Estimated by a model fitted to DFT

Task: estimate the ML-predicted HSE06 result for P on Hf's site next to S on O's site in polar orthorhombic HfO2 (remark: shallow levels aren't counted).
Answer: ε(+3/+1) above the valence band maximum 1.91 eV

Q: What does surrogate HSE06 give for the nearest-neighbour configuration of substitutional Re on the Al site and the Ti_Al substitutional defect in wurtzite AlN (remark: shallow levels aren't counted)?
A: The transition level above valence band (+2/+1) is 2.57 eV.

Task: estimate the ML-predicted HSE06 result for interstitial cobalt beside niobium replacing a zirconium atom in monoclinic ZrO2 (remark: shallow levels aren't counted).
Answer: location of ε(+4/+3) above the valence band edge 1.11 eV

Task: estimate the ML-HSE06 result for the C_O-P_Al complex in alpha-Al2O3 (R-3c) (remark: shallow levels aren't counted).
Answer: +1/0 ionization level above the VBM 3.8 eV

Q: What does ML-estimated HSE06 give for the Sb_Si-Cl_i pair in 4H-SiC (P63mc) (remark: shallow levels aren't counted)?
A: The transition level above valence band (+2/0) is 1.84 eV.

Q: What does estimated HSE06 give for Ga on Zr's site next to Ta on Si's site in zircon, ZrSiO4 (remark: shallow levels aren't counted)?
A: The (-2/-3) level measured from the valence band maximum is 6.25 eV.

Task: estimate the ML-estimated HSE06 result for interstitial F next to interstitial vanadium (V, which isn't a vacancy) in zinc-blende GaP (F-43m) (remark: shallow levels aren't counted).
Answer: (+1/0) charge transition level above the VBM 0.99 eV

Task: estimate the ML-estimated HSE06 result for Ti on Ga's site next to interstitial vanadium (V, which isn't a vacancy) in beta-Ga2O3 (C2/m) (remark: shallow levels aren't counted).
Answer: charge-state transition level (0/+1) referenced to the VBM 3.85 eV

Task: estimate the ML-HSE06 result for the B-on-Be substitution in the first coordination shell of Si at a site normally held by O in wurtzite BeO (remark: shallow levels aren't counted).
Answer: location of ε(+3/+1) above the valence band edge 2.54 eV

Task: estimate the estimated HSE06 result for Cd on the Ga sublattice adjacent to one Sr atom in place of a host In atom in crystalline InGaZnO4, with Ga and Zn ordered in rows (remark: shallow levels aren't counted).
Answer: ε(0/-1) above the valence band maximum 0.54 eV

Task: estimate the ML-estimated HSE06 result for Pt on Si's site next to interstitial Mn in silicon (remark: shallow levels aren't counted).
Answer: transition level above valence band (+1/0) 0.67 eV

Q: What does ML-HSE06 give for Mo on the Ga site paired with the N vacancy in wurtzite GaN (remark: shallow levels aren't counted)?
A: The location of ε(+3/+2) above the valence band edge is 0.85 eV.